Task: estimate the ML-r2SCAN result for tetragonal Ga$_{2}$LaPdRh (P4/nmm, no. 129).
Answer: bulk modulus 117 GPa

Task: estimate the ML-r2SCAN+rVV10 result for hexagonal N$_{9}$Sm (P$\bar{6}$2m, no. 189).
Answer: bulk modulus 42.6 GPa

Q: What does ML-r2SCAN give for orthorhombic AsS$_{5}$Sc$_{7}$ (Cmcm, no. 63)?
A: The bulk modulus is 100 GPa.

Task: estimate the ML-r2SCAN result for triclinic CeP$_{8}$Sc (P$\bar{1}$, no. 2).
Answer: bulk modulus 67 GPa

Task: estimate the ML-r2SCAN result for TiSiTe (I4/mmm).
Answer: bulk modulus 45.3 GPa

Q: What does ML-r2SCAN give for Y4C2SbS (I-43m)?
A: The bulk modulus is 93 GPa.

Task: estimate the ML-r2SCAN result for tetragonal In$_{6}$Pd$_{4}$Sr (I$\bar{4}$2m, no. 121).
Answer: bulk modulus 83 GPa

Q: What does ML-r2SCAN give for monoclinic Fe$_{2}$K$_{5}$LiO$_{12}$Se$_{2}$ (Cc, no. 9)?
A: The bulk modulus is 46.1 GPa.